Machine-learning estimates, not calculations

orthorhombic CaTi₂O₄ (001)/bcc Ra (110) stack by ML-estimated r2SCAN+rVV10 => ideal work of separation 0.8 J m⁻²
cubic VH₂ (110)/cubic Fe (100) stack by ML-estimated r2SCAN+rVV10 => ideal work of separation 4.1 J m⁻²
orthorhombic Sb₂Se₃ (100)/tetragonal SrWO₄ (001) stack by ML-estimated r2SCAN+rVV10 => ideal work of separation 0.3 J m⁻²
P63/mcm Hf5Ge3(10-10) on C2/m Pt3Si(10-1) by ML-estimated r2SCAN+rVV10 => ideal work of separation 4.9 J m⁻²